Estimates for ideal, clean interfaces

At the estimated r2SCAN+rVV10 level, YMg (110) [Pm-3m]/TiRu (100) [Pm-3m] shows a W$_{sep}$ of 3.88 J/m^2.

According to estimated r2SCAN+rVV10, Ti (0001) [P6$_{3}$/mmc]/RbDyO$_{2}$ (10-14) [R-3m] (remark: this method failed a lab check: work of separation) has a W$_{sep}$ of 1.89 J/m^2.

According to estimated r2SCAN+rVV10, R-3m PtCoO2(0001) on Cmcm NiB(111) has a W$_{sep}$ of 5.36 J/m^2.

According to estimated r2SCAN+rVV10, VNi$_{3}$ (001) [I4/mmm]/FePt (001) [P4/mmm] has a W$_{sep}$ of 5.56 J/m^2.

According to estimated r2SCAN+rVV10, the Cu (111)/O-terminated delafossite-type PtCoO$_{2}$ (0001) interface (remark: this method has passed no lab check, and failed one on pairs that react) has a W$_{sep}$ of 2.96 J/m^2.

According to estimated r2SCAN+rVV10, VH$_{2}$ (110) [Fm-3m]/Zr$_{3}$Te (110) [I-4] has a W$_{sep}$ of 3.8 J/m^2.

According to estimated r2SCAN+rVV10, Ru(0001) on HfSi(111) (FeB structure) (remark: this method has passed no lab check, and failed one on pairs that react) has a W$_{sep}$ of 4.32 J/m^2.

According to estimated r2SCAN+rVV10, HfRu (111) [Pm-3m]/HoTl (111) [Pm-3m] has a W$_{sep}$ of 3.47 J/m^2.

At the estimated r2SCAN+rVV10 level, Co(0001) on RuO2(101) (rutile structure) (remark: this method has passed no lab check, and failed one on pairs that react) shows a W$_{sep}$ of 3.03 J/m^2.

At the estimated r2SCAN+rVV10 level, CdGeAs$_{2}$ (100) [I-42d]/GeSe (001) [Pnma] shows a W$_{sep}$ of 0.5 J/m^2.

According to estimated r2SCAN+rVV10, YGe$_{3}$ (010) [Cmcm]/SrTiO$_{3}$ (100) [Pm-3m] (remark: this method failed a lab check: work of separation) has a W$_{sep}$ of 3.23 J/m^2.

At the estimated r2SCAN+rVV10 level, Fm-3m La(111) on P4/nmm BiOF(001) (remark: this method failed a lab check: work of separation) shows a W$_{sep}$ of 2.25 J/m^2.

At the estimated r2SCAN+rVV10 level, Fm-3m YB12(110) on Pm-3m MgPd(110) shows a W$_{sep}$ of 2.89 J/m^2.

At the estimated r2SCAN+rVV10 level, the Pd (001)/Ta-terminated CuAl2-type Ta$_{2}$B (001) interface (remark: this method has passed no lab check, and failed one on pairs that react) shows a W$_{sep}$ of 5.52 J/m^2.

According to estimated r2SCAN+rVV10, the AgMg (110)/spinel-type MgGa$_{2}$O$_{4}$ (001) interface (remark: this method failed a lab check: a work of adhesion's change between two substrates) has a W$_{sep}$ of 0.8 J/m^2.

According to estimated r2SCAN+rVV10, DyH$_{2}$ (111) [Fm-3m]/Cu$_{3}$Sn (100) [Pmmn] has a W$_{sep}$ of 1.78 J/m^2.

At the estimated r2SCAN+rVV10 level, Co (111) [Fm-3m]/Rh (110) [Fm-3m] shows a W$_{sep}$ of 4.1 J/m^2.

At the estimated r2SCAN+rVV10 level, CsBr (110) [Pm-3m]/TlBiS$_{2}$ (10-14) [R-3m] shows a W$_{sep}$ of 0.35 J/m^2.

At the estimated r2SCAN+rVV10 level, I-42m Ag2BaGeS4(110) on Fm-3m ZrO2(111) shows a W$_{sep}$ of 0.51 J/m^2.

At the estimated r2SCAN+rVV10 level, P6/mmm YGa2(11-20) on P63/mmc Mo2GaC(0001) shows a W$_{sep}$ of 3.9 J/m^2.

According to estimated r2SCAN+rVV10, Ba$_{2}$ZnBi$_{2}$ (110) [Ibam]/BeSe (110) [F-43m] has a W$_{sep}$ of 0.51 J/m^2.

At the estimated r2SCAN+rVV10 level, Ge (110) [Fd-3m]/OsP$_{2}$ (010) [Pnnm] shows a W$_{sep}$ of 1.87 J/m^2.

At the estimated r2SCAN+rVV10 level, Tb (10-11) [P6$_{3}$/mmc]/Al (100) [Fm-3m] shows a W$_{sep}$ of 2.51 J/m^2.

According to estimated r2SCAN+rVV10, P4/nmm InBi(102) on Fd-3m LaPt2(111) has a W$_{sep}$ of 1.87 J/m^2.

At the estimated r2SCAN+rVV10 level, V$_{2}$AlC (0001) [P6$_{3}$/mmc]/ZnCN$_{2}$ (110) [I-42d] (remark: this method failed a lab check: work of separation) shows a W$_{sep}$ of 2.2 J/m^2.

According to estimated r2SCAN+rVV10, Pm-3m Cu3Au(110) on I-42m Cu2ZnGeS4(110) (remark: this method failed a lab check: work of separation) has a W$_{sep}$ of 1.28 J/m^2.

According to estimated r2SCAN+rVV10, Li (110) [Im-3m]/Zn (0001) [P6$_{3}$/mmc] has a W$_{sep}$ of 1.41 J/m^2.

According to estimated r2SCAN+rVV10, the Pb (001)/C (110) (diamond type) interface (remark: this method failed its lab check) has a W$_{sep}$ of 1.84 J/m^2.

At the estimated r2SCAN+rVV10 level, CuAl$_{2}$ (101) [I4/mcm]/Ta (110) [Im-3m] shows a W$_{sep}$ of 3.69 J/m^2.

According to estimated r2SCAN+rVV10, Nb$_{4}$O$_{5}$ (100) [P4$_{2}$/nmc]/MoTe$_{2}$ (001) [P2$_{1}$/m] has a W$_{sep}$ of 1.08 J/m^2.

At the estimated r2SCAN+rVV10 level, C2/m Ni3Sn4(100) on Fm-3m ThO2(111) (remark: this method failed a lab check: work of separation) shows a W$_{sep}$ of 1.26 J/m^2.

At the estimated r2SCAN+rVV10 level, NdZn (100) [Pm-3m]/SrRuO$_{3}$ (010) [Pnma] shows a W$_{sep}$ of 4.83 J/m^2.